Machine-learning estimates, not calculations

* P3̄m1 Ta₂C (0001) grown on Pm3̄m HoHg (100): ML-predicted r2SCAN+rVV10 work of interfacial separation 3.39 J/m^2
* P6/mmm NbAu₂ (101̄0) grown on Fd3̄m TiW (110) [bcc (110)]: ML-predicted r2SCAN+rVV10 work of interfacial separation 4.61 J/m^2
* I4/mmm Li2CN2(101) on Pnma MoO3(100): ML-predicted r2SCAN+rVV10 work of interfacial separation 0.46 J/m^2
* Pm-3m Sr3BiN(100) on P41212 SiO2(001): ML-predicted r2SCAN+rVV10 work of interfacial separation 3.1 J/m^2
* Cmc2₁ Sr₂Nb₂O₇ (010) grown on Fddd Ag₂SO₄ (011): ML-predicted r2SCAN+rVV10 work of interfacial separation 0.84 J/m^2
* Pm3̄m MgPd (100) grown on P6̄2m Pd₂Si (101̄0): ML-predicted r2SCAN+rVV10 work of interfacial separation 3.2 J/m^2
* P4/nmm LiOH (001) grown on Pnma SrCO₃ (101): ML-predicted r2SCAN+rVV10 work of interfacial separation 0.43 J/m^2
* I4̄ ZnGa₂Te₄ (001) grown on Pna2₁ CdP₂ (100): ML-predicted r2SCAN+rVV10 work of interfacial separation 0.76 J/m^2
* P6₃/mmc Nb₂GaC (0001) grown on R3̄c AlF₃ (011̄2): ML-predicted r2SCAN+rVV10 (remark: this method failed a lab check: work of separation) work of interfacial separation 0.9 J/m^2
* P6₃/mmc Dy (0001) grown on I4/mmm Pt₂Si (112): ML-predicted r2SCAN+rVV10 work of interfacial separation 4.18 J/m^2
* I4/mmm Pt₂Si (112) grown on P6₃/mmc Zn (0001): ML-predicted r2SCAN+rVV10 work of interfacial separation 2.15 J/m^2
* Fd3̄m LaNi₂ (110) grown on Pm3̄n V₃Sn (100): ML-predicted r2SCAN+rVV10 work of interfacial separation 3.34 J/m^2
* P3̄m1 Ni₂In₃ (0001) grown on R3̄m RbTmO₂ (101̄4): ML-predicted r2SCAN+rVV10 (remark: this method failed a lab check: work of separation) work of interfacial separation 0.84 J/m^2
* R3̄m Bi (0001) grown on P3̄m1 TiTe₂ (0001): ML-predicted r2SCAN+rVV10 work of interfacial separation 0.37 J/m^2
* Pm-3m PdCu3(100) on P6222 NbGe2(0001): ML-predicted r2SCAN+rVV10 work of interfacial separation 3.31 J/m^2
* P4/mmm NbIr (110) grown on Fm3̄m Co₂MnSi (110): ML-predicted r2SCAN+rVV10 work of interfacial separation 4.76 J/m^2